Machine-learning estimates, not calculations

Formula, Symmetry, System, Theory, Result
wurtzite AlN, -, Cl_N-Fe_Al pair, ML-estimated HSE06, Fermi-level-dependent binding energy at the conduction band's bottom 1.07 eV
α-GaN, -, Mn substituting for Ga directly beside an extra Ni atom between lattice sites, ML-predicted HSE06, "energy lowering upon pairing, Mn_Ga(0) + Ni_i(+1) → Mn_Ga–Ni_i(+1) 0.91 eV"
polar orthorhombic HfO2, Pca21, first-neighbour pair formed by a single B atom replacing Hf and one Lu atom in place of a host Hf atom, ML-HSE06, stabilization energy of the pair in B_Hf(-2) + Lu_Hf(-1) → B_Hf–Lu_Hf(-3) -0.08 eV
3C-SiC, -, complex of Pd substituting for C and substitutional S on the C sublattice, surrogate HSE06, energy gain upon Pd_C(0) + S_C(+2) → Pd_C–S_C(+2) 0.08 eV
HfZrO4, Pc, "nearest-neighbor pair of interstitial O and substitutional Cd on the Hf sublattice, an ordered alloy", surrogate HSE06, binding energy (positive if they attract) (between neutral defects) 1.25 eV
InGaZnO4, P2/m, "complex of P in place of one O atom and W substituting for In, an ordered alloy", ML-predicted HSE06, binding energy of the +2 complex 1.65 eV
wurtzite ZnO, -, nearest-neighbour pair of a single Cu atom replacing Zn and Sc on the Zn sublattice, surrogate HSE06, association energy for Cu_Zn(0) + Sc_Zn(+1) → Cu_Zn–Sc_Zn(+1) 0.1 eV
silicon, -, Pt_Si-Mn_i pair, ML-HSE06, binding energy of the -1 complex 1.46 eV
GaSb-I, -, Mn_i interstitial beside Ti in place of one Ga atom, estimated HSE06, complex binding energy with E_F at the conduction band's bottom 0.29 eV
alpha-SnO, P4/nmm, nearest-neighbor pair of Sr in place of one Sn atom and In at a Sn site, ML-predicted HSE06, binding energy (positive if they attract) (In_Sn(-1) + Sr_Sn(0) → In_Sn–Sr_Sn(-1)) -0.03 eV
hexagonal La2O3, -, Ti_La-O_i pair, estimated HSE06, binding energy (positive if they attract) (Ti_La(-1) + O_i(-2) → Ti_La–O_i(-3)) 0.45 eV
alpha-quartz SiO2, -, P occupying one Si site and the Ca_Si substitutional defect side by side, ML-predicted HSE06, charge-conserving binding energy for Ca_Si(-2) + P_Si(+1) → Ca_Si–P_Si(-1) 2.61 eV
diamond, -, first-neighbour pair formed by a single P atom replacing C and the O interstitial, estimated HSE06, binding energy (positive if they attract) (P_C(+1) + O_i(-2) → P_C–O_i(-1)) 3.23 eV
"hafnon, HfSiO4", -, nearest-neighbor pair of a Ti atom occupying a Si site and Re replacing a Si atom, estimated HSE06, pair binding energy (Re_Si(+3) + Ti_Si(0) → Re_Si–Ti_Si(+3)) 0.03 eV
alpha-Al2O3, R-3c, nearest-neighbor pair of substitutional niobium on the aluminum sublattice and beryllium at an aluminum site, ML-predicted HSE06, fixed-charge binding energy (q = 0) 0.75 eV
germanium, -, first-neighbour pair formed by Zn occupying one Ge site and B substituting for Ge, ML-HSE06, pair binding energy (B_Ge(-1) + Zn_Ge(-2) → B_Ge–Zn_Ge(-3)) -0.6 eV
bulk 2H-MoS2, -, Zn on Mo's site next to a vacancy of Mo, ML-HSE06, pair binding energy (Zn_Mo(0) + v_Mo(-1) → Zn_Mo–v_Mo(-1)) 1.62 eV
zinc-blende InP, -, single H interstitial as a nearest neighbour of substitutional Sc on the In site, surrogate HSE06, binding energy with pair and constituents neutral 0.22 eV
monoclinic ZrO2, -, complex of the Hf-on-Zr substitution and the Fe_i defect at nearest-neighbour separation, estimated HSE06, binding energy (Fermi level at the host's own trapped hole's level) 0.02 eV
β-Si3N4, -, As_N-Sn_Si pair, ML-estimated HSE06, binding energy (positive if they attract) (Fermi level at mid-gap) 0.09 eV
c-BN, -, nearest-neighbour pair of Ga occupying one B site and Co at an interstitial site, ML-predicted HSE06, binding energy of the pair in charge state +2 0.12 eV
bixbyite In2O3, Ia-3, Be on In's site next to P on In's site, ML-predicted HSE06, fixed-charge binding energy (q = +1) 1.21 eV
monoclinic Ga2O3, -, C_O-N_i complex, ML-estimated HSE06, binding energy of the neutral pair 1.67 eV
"SiGe, ordered as zinc blende (the real alloy is random)", -, Fe_Ge substitutional defect paired with K at an interstitial site at nearest-neighbour distance, ML-estimated HSE06, complex binding energy for total charge +1 0.32 eV
bixbyite Sc2O3, -, "W in place of one Sc atom next to an extra, interstitial Be atom", ML-predicted HSE06, binding energy (positive if they attract) (W_Sc(-2) + Be_i(0) → W_Sc–Be_i(-2)) 1.6 eV
zinc-blende ZnSe, F-43m, Li_Zn-F_i pair, surrogate HSE06, pair binding energy (Li_Zn(-1) + F_i(-1) → Li_Zn–F_i(-2)) -0.2 eV
rutile SnO2, -, nearest-neighbor pair of a Cl_i interstitial and Sb at a Sn site, estimated HSE06, binding energy evaluated at the conduction band's bottom -0.4 eV
sinoite (Si2N2O), -, complex of interstitial Co and P substituting for Si at nearest-neighbour separation, ML-HSE06, pair binding energy at total charge -1 2.05 eV
B3 AlAs, -, single S atom replacing As as a nearest neighbour of Zr substituting for Al, ML-estimated HSE06, binding energy of the complex formed via S_As(+1) + Zr_Al(0) → S_As–Zr_Al(+1) 0.39 eV
zinc-blende GaAs, -, calcium in place of one gallium atom paired with yttrium replacing a gallium atom, ML-HSE06, "binding energy, neutral complex from neutral partners -0.07 eV"
anatase TiO2, -, Cu_Ti-Si_Ti pair, ML-HSE06, equilibrium binding energy at mid-gap 0.42 eV
zircon-type ZrSiO4, -, nearest-neighbour pair of Ca occupying one Zr site and Cu on the Zr sublattice, estimated HSE06, binding energy (positive if they attract) (Ca_Zr(0) + Cu_Zr(0) → Ca_Zr–Cu_Zr(0)) 0.91 eV